formula & space group & case & functional & remark & result \\
\hline
Y2Pt2In & P4/mbm & - & ML-r²SCAN & - & vm 2.2 km/s \\
Sc3Fe2Si4WN2 & Pbcm & - & ML-r²SCAN & - & lowest principal unscreened plasma frequency 1.2 eV \\
SrCl2(111) grown on BaHI(001) & - & - & ML-r2SCAN+rVV10 & - & shortest film–substrate distance 3.3 Å \\
La2YTa3O12 & P-1 & - & ML-r²SCAN & - & vibrational free energy at 50 K 64 meV per atom \\
Cs4Si3Te2PS7 & P21 & - & ML-r2SCAN and r2SCAN+rVV10 & - & maximum polar-mode LO frequency ωLO 624 cm⁻¹ \\
SrRuB2 & Pnma & - & ML-r²SCAN & - & net magnetic moment μ 0.00 Bohr magnetons per atom \\
LaYAu & Amm2 & - & ML-r²SCAN & - & elastic stiffness constant C33 84 GPa \\
ScPd & Pm-3m & - & ML-r²SCAN & - & transverse elastic wave velocity vt 2.4 km/s \\
MgCu2Si2 & I4/mmm & - & ML-r²SCAN & - & Young's modulus of elasticity 83 GPa \\
TbBe2C2 & P4/mbm & - & ML-r²SCAN & - & Poisson ratio (ν) 0.19 \\
CaMn6Te6 & Pma2 & - & ML-r2SCAN+rVV10 & - & Poisson ratio (ν) 0.29 \\
ZnAlSbS & R3m & V_Al defect, at the chemical potential limit most favorable to the defect & ML-r2SCAN with HSE06 band edges & further charges may be stable & energy of formation for net charge 0 with the electron chemical potential at the VBM 2.8 eV \\